Rough figures, taken from calculations and perturbed at random

{"compound": "diamond cubic Si", "space_group": "Fd-3m", "system": "Al on Si's site next to B on Si's site", "method": "approximate DFT-HSE06", "remark": "Al_Si–B_Si(0) may not be converged", "E_bind (isolated defects minus complex) for (Al(Si)-B(Si))^{0} from Al(Si)^{-} + B(Si)^{-} + 2 h⁺ [eV]": 0.35}